Provenance: each value below was estimated by a machine-learned model emulating the named method, and none was calculated or measured. Some random noise has been added.

Checked the ML-HSE06 pairing energy (energy cost of separating the pair) for neutral pair from neutral constituents for interstitial C next to interstitial Fe in 2H-WSe2 (P63/mmc) and got 0.5 eV.
The binding energy (positive if they attract) (between neutral defects) that ML-HSE06 assigns to a complex of niobium replacing indium and sodium in an interstitial position in zinc-blende indium monophosphide (F-43m, No. 216) is about 0.6 eV.
The short answer is that the ML-HSE06 pairing energy for neutral defects (energy released on pairing) for a chlorine-vacancy complex (Va(C)–Cl(C)) in cubic diamond (carbon) is about 10.27 eV.
Based on ML-HSE06, the Eb (> 0 is attractive) for neutral defects for Sc_i–Au_i in 2H-WSe2 is estimated at 1.1 eV.
According to ML-HSE06, the binding energy (positive if they attract) (between neutral defects) for a tantalum interstitial next to substitutional nickel on the indium site in zincblende indium phosphide (F-43m) equals 2.1 eV.
As for one Cr atom adsorbed on the sheet and the N-on-Se substitution on neighbouring sites in 1L MoSe2, the association energy (energy released on pairing, with all species neutral) with ML-HSE06 comes out at 1.8 eV.
The ML-HSE06 number for the complex binding energy (> 0 is attractive) for neutral defects of the bismuth–nickel complex (Bi_P–Ni_Ga) in GaP is 0.6 eV.
For reference, the ML-HSE06 binding energy Eb (neutral defects, positive means attraction) for the Na(i)-Va(La) complex in rhombohedral LaAlO3 (#167) is 8.91 eV.
ML-HSE06 | the Nb_Mo substitutional defect adjacent to F on the Se sublattice in 1L MoSe2 | neutral-pair binding energy (positive when the pair is more stable than its separate neutral parts) | about 1.69 eV
The value we adopt for the ML-HSE06 defect-pair binding energy of an added Nb atom on top of the layer in the first coordination shell of one Zr atom adsorbed on the sheet in 1L MoSe2 (remark: all defects neutral) is 1.9 eV.
